crystal	theory	remark	work of separation [J/m²]
Pd2TlSe3 (2L)	ML-r²SCAN+rVV10	this method failed a lab check	0.53
bilayer Ta2Se6I	ML-r²SCAN+rVV10	this method failed a lab check	0.30